Estimated by a model fitted to DFT

Q: What does surrogate r2SCAN+rVV10 give for P-3m1 Sb2Te(0001) on P21/c As2S3(010) (remark: this method failed a lab check: work of separation)?
A: The work of separation W_sep is 0.26 J m⁻².

Q: What does surrogate r2SCAN+rVV10 give for cubic ScNiBi(110) with a B₂₇-TiB(001) overlayer (remark: this method failed a lab check: work of separation)?
A: The work of separation W_sep is 3.21 J m⁻².

Task: estimate the surrogate r2SCAN+rVV10 result for Cmcm ScSi(111) on Pnma GaO2H(100) (remark: this method failed a lab check: work of separation).
Answer: work of separation W_sep 0.83 J m⁻²

Q: What does surrogate r2SCAN+rVV10 give for hcp Os(10-10) with a CrB-type TaB(001) overlayer?
A: The work of separation W_sep is 6.77 J m⁻².

Task: estimate the surrogate r2SCAN+rVV10 result for Ti(0001) on TaN(001) (rock salt structure) (remark: this method has passed no lab check, and failed one on pairs that react).
Answer: work of separation W_sep 3.69 J m⁻²

Task: estimate the surrogate r2SCAN+rVV10 result for orthorhombic Zr₂Se(110) with a fcc Ni(100) overlayer.
Answer: work of separation W_sep 4 J m⁻²

Q: What does surrogate r2SCAN+rVV10 give for P-31m Li2ZrF6(10-10) on P42/mnm GeO2(100)?
A: The work of separation W_sep is 0.37 J m⁻².

Task: estimate the surrogate r2SCAN+rVV10 result for the interface between CuZn(110) and Cu₂O(111) (remark: this method failed a lab check: a work of adhesion's change between two substrates).
Answer: work of separation W_sep 1.93 J m⁻²

Q: What does surrogate r2SCAN+rVV10 give for cubic NdB₆(111) with a cubic VN(100) overlayer?
A: The work of separation W_sep is 1.42 J m⁻².

Q: What does surrogate r2SCAN+rVV10 give for fcc Au(111) with a bcc Na(111) overlayer?
A: The work of separation W_sep is 1.57 J m⁻².

Task: estimate the surrogate r2SCAN+rVV10 result for P213 CoSi(100) on I-42d SiO2(001) (remark: this method failed a lab check: work of separation).
Answer: work of separation W_sep 1.54 J m⁻²

Q: What does surrogate r2SCAN+rVV10 give for monoclinic Nb₂Se(100) with a fcc Pd(110) overlayer?
A: The work of separation W_sep is 3.05 J m⁻².

Task: estimate the surrogate r2SCAN+rVV10 result for orthorhombic Mg₂SiO₄(100) with a body-centered tetragonal In(001) overlayer (remark: this method failed a lab check: work of separation).
Answer: work of separation W_sep 0.64 J m⁻²

Task: estimate the surrogate r2SCAN+rVV10 result for Im-3m V(110) on Fdd2 Sr3As4(010) (remark: this method failed a lab check: work of separation).
Answer: work of separation W_sep 2.75 J m⁻²

Q: What does surrogate r2SCAN+rVV10 give for tetragonal Nb₅Se₄(110) with a fcc Au(111) overlayer?
A: The work of separation W_sep is 1.38 J m⁻².

Q: What does surrogate r2SCAN+rVV10 give for trigonal Co₂AlSi₂(0001) with a fcc Rh(100) overlayer?
A: The work of separation W_sep is 4.85 J m⁻².